Estimated by a model fitted to DFT

| formula | functional | work per unit area to separate the interface into two free surfaces [J/m^2] |
|---|---|---|
| D03 Fe3Al(100)/tetragonal CuAu(110) stack | ML-estimated r2SCAN+rVV10 | 3.25 |
| trigonal Li2ZrF6(10-10)/sillenite Bi12GeO20(110) stack | ML-estimated r2SCAN+rVV10 | 0.4 |